Rough figures, taken from calculations and perturbed at random.

The approximate r²SCAN number for the segregation energy (from the interior of Ge) of Tl in place of Ge or Si at the interface of Ge on Si(001) (1.69×10¹⁴ per cm²) is 0.18 eV.
For substitutional Pb on Ge or Si sites at the Si0.5Ge0.5/Ge(001) interface (0.78×10¹⁴/cm²) (remark: the alloy is an ordered stand-in), the approximate r²SCAN segregation energy (from the interior of Ge) is about -0.1 eV.
For the segregation energy (from the interior of InP) for nitrogen sitting on arsenic or phosphorus sites where the In0.5Ga0.5As layer meets the underlying InP(001) (1.43×10¹⁴/cm²), the approximate r²SCAN value is 0.0 eV.
In the case of the P-on-N substitutional defect at the interface of Al0.25Ga0.75N on (0001)-oriented GaN (2.85×10¹⁴/cm²), the segregation energy (from the interior of GaN) from approximate r²SCAN is about 0.0 eV.
Question: For Na_i at the Si0.75Ge0.25/Si(110) heterointerface (1.19×10¹⁴/cm²) (remark: the alloy is an ordered stand-in), what is the segregation energy (from the interior of Si) in approximate r²SCAN? Answer: -0.14 eV.
The table lists the approximate r²SCAN segregation energy (from the interior of Al0.5Ga0.5As) for cadmium sitting on aluminum or gallium sites where the Al0.5Ga0.5As layer meets the underlying GaAs(001) (0.78×10¹⁴/cm²) as -0.06 eV.
System: Te in place of P at the interface of In0.5Al0.5P on In0.5Ga0.5P(001) (1.55×10¹⁴ per cm²); functional: approximate r²SCAN; segregation energy (from the interior of In0.5Ga0.5P): about 0.07 eV.
Approximate r²SCAN puts the segregation energy (from the interior of Si) for Be in place of Si at the interface of GaP on Si(001) (0.84×10¹⁴ per cm²) at -1.38 eV.
Within the approximate HSE approximation, the segregation energy (from the interior of GaAs) for Mg in place of Al or Ga at the interface of Al0.25Ga0.75As on GaAs(001) (1.56×10¹⁴ per cm²) takes the value 0.1 eV.
If approximate r²SCAN is used for Ge on (001)-oriented Si0.25Ge0.75 with S occupying Ge or Si lattice sites at the interface (0.79×10¹⁴/cm²) (remark: the alloy is an ordered stand-in), the resulting segregation energy (from the interior of Ge) is -0.04 eV.
For the segregation energy (from the interior of InP) for magnesium sitting on aluminum or indium sites where the In0.5Al0.5As layer meets the underlying InP(001) (0.72×10¹⁴/cm²), the approximate r²SCAN value is about -0.03 eV.
Using approximate r²SCAN, we find that the segregation energy (from the interior of Si0.5Ge0.5) for a substitutional Tl impurity (Ge or Si site) at the Si0.5Ge0.5-on-Si(110) interface (1.19×10¹⁴/cm²) (remark: the alloy is an ordered stand-in) is 0.01 eV.
Note on Cu_i at the Ge/Si(110) heterointerface (1.59×10¹⁴/cm²) (remark: another sort of site lies lower): segregation energy (from the interior of Si) with approximate r²SCAN is about 0.1 eV.
[approximate r²SCAN] The segregation energy (from the interior of GaN) for the Sb-on-N substitutional defect at the interface of Al0.25Ga0.75N on (0001)-oriented GaN (0.71×10¹⁴/cm²) is about 0.04 eV.
The approximate r²SCAN result for the segregation energy (from the interior of In0.5Ga0.5P) of germanium sitting on gallium or indium sites where the In0.5Ga0.5P layer meets the underlying GaAs(001) (0.78×10¹⁴/cm²) is -0.24 eV.
For a substitutional Ga impurity (Ge or Si site) at the Si0.5Ge0.5-on-Si(001) interface (1.69×10¹⁴/cm²) (remark: the alloy is an ordered stand-in), the segregation energy (from the interior of Si) expected from approximate r²SCAN is about -0.18 eV.
Based on approximate r²SCAN, the segregation energy (from the interior of Si0.5Ge0.5) for a substitutional Al impurity (Ge or Si site) at the Si0.5Ge0.5-on-Si(110) interface (1.19×10¹⁴/cm²) (remark: the alloy is an ordered stand-in) is estimated at about -0.02 eV.
Entry for the Bi-on-As substitutional defect at the interface of Al0.5Ga0.5As on (001)-oriented GaAs (0.78×10¹⁴/cm²): approximate r²SCAN segregation energy (from the interior of GaAs) = 0.00 eV.
